# A fitted model's guesses for materials that may not exist (not first-principles results)

ML-r²SCAN run on trigonal ZnNi12Pd3 [P3m1] finished: volume magnetization μ_0M = 0.564 T
ML-HSE06 run on monoclinic Y6RuS5 [C2/m] finished: volume magnetization μ_0M = 0.027 T